Machine-learning estimates, not calculations

Calculations on Mn hopping between interstitial positions in zinc telluride (ZnTe) (1+ charge state) with surrogate HSE06 yield a migration barrier of 0.45 eV.